ML estimates for known or invented materials (not calculations):

AgTaO3 (Pnma), O migration by the vacancy mechanism, path: the easiest
functional: ML-r2SCAN on a learned potential's paths
diffusion barrier: 0.7 eV

cubic TiN (100) on top of cubic SiC2N4 (100)
functional: ML-r2SCAN+rVV10 with HSE06 band edges
remark: this method failed a lab check
electron injection barrier: 2.9 eV

Ni1 S4 Sb1 (#2)
functional: ML-r2SCAN+rVV10 and PBEsol+U
static relative permittivity: 22

(111) Cs2 F6 In1 K1 surface (#225)
functional: ML-r2SCAN+U
ionization potential: 6.1 eV

a-Si17Te83
functional: ML-HSE06
remark: a learned potential made the glass
predicted electronic gap not counting tail states: 1.4 eV

stack with a mixed oxide of yttrium (75%) and actinium (25%) between amorphous SiO2 and amorphous HfO2
functional: ML-r²SCAN
remark: a learned potential made the glass; this method failed a lab check; the HfO2 is largely crystalline
threshold voltage shift: -0.46 V

Cd3Zn4Al4Se12 (P1), neutral Cd vacancy, Cd-rich
functional: ML-r²SCAN
formation energy E_f: 0.7 eV

Be2 O1 Po1 Te6 Zn6 (#2)
functional: ML-HSE06
high-frequency dielectric constant: 7.4

Na3 O7 Pr1 Si2 (#173)
functional: ML-r²SCAN
mh*: 7 mₑ

Cu2CdGeTe2S2 (C2), Li on Cd's site
functional: ML-HSE06
remark: further charges may be stable
transition level ε(0/-1) measured from the VBM: 0.0 eV

orthorhombic LaYO3 (001)/orthorhombic Bi2MoO6 (100)
functional: ML-r2SCAN+rVV10 with HSE06 band edges
VBO (LaYO3 relative to Bi2MoO6): 0.1 eV

F6 Pd1 Ti1 (#1)
functional: ML-r²SCAN
remark: without LO-TO splitting
maximum zone-center phonon frequency (no LO-TO splitting): 644 cm-1